- ZrCdO3 (R-3): ML-r2SCAN meta-GGA average lattice thermal conductivity κ_L at room temperature without isotope scattering (Boltzmann transport equation, r2SCAN) 6.5 W/mK
- TiGeO4 (Cmmm): ML-r²SCAN+U and HSE06 high-frequency dielectric constant ε_∞ 4.91
- Ca6SrP3N2 (Cmmm): ML-r2SCAN meta-GGA modulus of rigidity (G) 33.9 GPa
- FeNi6TlSi4Te18 (P-3m1): ML-r²SCAN+rVV10 heat of formation -0.17 eV atom⁻¹
- Bi4SiTe7 (P-3m1): ML-r2SCAN meta-GGA bulk modulus B_0 24.0 GPa
- Be3RaO4 (P-62c): ML-r2SCAN meta-GGA hole effective mass 2.15 m0
- amorphous SiO2/HfO2 with an oxide layer of 50% La and 50% Ta, at 10.9×10¹⁴ cations/cm²: ML-r2SCAN meta-GGA (remark: a learned potential made the glass; this method failed a lab check; the HfO2 is largely crystalline) V_th shift -0.363 V
- GaYLa (Pnma), lanthanum diffusion via vacancies, path: the easiest: ML-r²SCAN on a learned potential's paths diffusion energy barrier 0.67 eV
- cobalt-silicon glass (69 at.% Co and 31 at.% Si): ML-r2SCAN meta-GGA (remark: a learned potential made the glass; the modulus is about 15% above a fully relaxed glass's) modulus of elasticity 184 GPa
- amorphous tin-germanium-selenium (7 at.% Sn, 33 at.% Ge and 60 at.% Se): ML-r²SCAN+rVV10 (remark: a learned potential made the glass) formation energy relative to the pure elements -0.21 eV atom⁻¹
- Ni12SiP5 (Immm): ML-r2SCAN meta-GGA bare plasma frequency ω_pl 2.91 eV
- AuPb2 on AlGaN2(000-1): ML-r²SCAN with HSE06 band edges (remark: this method failed a lab check) electron Schottky barrier 2.96 eV
- amorphous Al84La16 oxide: ML-r²SCAN+rVV10 (remark: a learned potential made the glass) formation energy relative to the pure elements -3.33 eV atom⁻¹
- Lu2SrS4 (Pnma), neutral lutetium monovacancy, Lu-rich: ML-r2SCAN meta-GGA formation energy 9.38 eV
- Ta12Yb3LaC14 (R3m): ML-r2SCAN meta-GGA average linear thermal expansion coefficient at room temperature 5.9 10⁻⁶/K
- GaN channel with an a-Al0.9Sm0.1O0.91N0.39 dielectric: ML-r²SCAN with hybrid band edges (remark: a learned potential made the glass; this method failed a lab check; 4f levels left out) E_c(Al0.9Sm0.1O0.91N0.39) - E_c(GaN) 1.87 eV